At the ML-r2SCAN with spin–orbit coupling level, Si₂₀Ge₁₈F₈Cl₂N₄O₂ [P-1] shows a spin-splitting parameter α of the conduction band of 0.0000 eV Å.